{"formula": "CuPdTe3", "sg": "R-3m", "xc": "ML-r2SCAN+rVV10", "cohesive energy including spin-orbit coupling [eV/atom]": 3.26}
{"formula": "Ta4ZnSnC2", "sg": "P-6m2", "xc": "ML-r2SCAN", "cohesive energy including spin-orbit coupling [eV/atom]": 6.66}
{"formula": "NaY(CO3)2", "sg": "C2/m", "xc": "ML-r2SCAN", "cohesive energy including spin-orbit coupling [eV/atom]": 6.04}
{"formula": "Ti2AuAs", "sg": "P4/mmm", "xc": "ML-r2SCAN", "cohesive energy including spin-orbit coupling [eV/atom]": 4.60}
{"formula": "Ba2Zn3Ge4Pd3Au3", "sg": "Cm", "xc": "ML-r2SCAN+rVV10", "cohesive energy including spin-orbit coupling [eV/atom]": 3.80}
{"formula": "YZr7Ta3Sn4W", "sg": "Cmmm", "xc": "ML-r2SCAN", "cohesive energy including spin-orbit coupling [eV/atom]": 5.73}
{"formula": "Zr3GeO", "sg": "Cmcm", "xc": "ML-r2SCAN", "cohesive energy including spin-orbit coupling [eV/atom]": 6.33}
{"formula": "Fe4RhAl", "sg": "P4/mmm", "xc": "ML-r2SCAN", "cohesive energy including spin-orbit coupling [eV/atom]": 4.73}